Rough figures, taken from calculations and perturbed at random.

Density functional theory with approximate r²SCAN puts the barrier to long-range migration in three dimensions for diffusion of interstitial Br in In₂O₃ (Ia3̄, no. 206, bixbyite, singly negative) (remark: In r2SCAN a form with the displaced host atom further from the guest, or the host further rearranged, lies up to 0.3 eV below the lowest compact form) at 1.51 eV.
Approximate r²SCAN puts the E_mig along [0 0 1] for diffusion of the Al(Zr)-V(Zr) complex in ZrO₂ (P4₂/nmc, no. 137, tetragonal, net charge -5) (remark: The guest and the vacancy have formal charges of one sign, so they may repel, and be kept together only by the definition; With this defect the whole of the smaller supercell can distort from the tetragonal structure, and fall in r2SCAN by 0.8 eV; The lowest form's or the saddle's largest moves, in the smaller cell and then in HSE06, add up to over 0.8 Å, so HSE06's value is less sure) at about 2.9 eV.
Checked the approximate HSE E_mig along [0 0 1] for diffusion of interstitial Mn in Si₃N₄ (P6₃/m, no. 176, β-phase, doubly positive, unpaired electrons: 5) and got 0.3 eV.
System: diffusion of the Ca(B)-V(B) complex in BAs (F4̄3m, no. 216, zinc-blende, net charge -4) (remark: The guest and the vacancy have formal charges of one sign, so they may repel, and be kept together only by the definition; The r2SCAN search in 216 sites also met a path whose top is at only about 3.2 eV); functional: approximate HSE; barrier to long-range migration in three dimensions: 3.91 eV.
Approximate HSE | diffusion of interstitial Sb in In₂O₃ (Ia3̄, no. 206, bixbyite, net charge +5) (remark: In r2SCAN a form with the displaced host atom further from the guest, or the host further rearranged, lies up to 1.4 eV below the lowest compact form) | barrier to long-range migration in three dimensions | about 1.70 eV
